Machine-learning estimates, not calculations

- Ti(0001) deposited on Al-terminated Ti2AlN(0001): ML-r2SCAN+rVV10 (remark: this method has passed no lab check, and failed one on pairs that react) separation work 3.9 J/m^2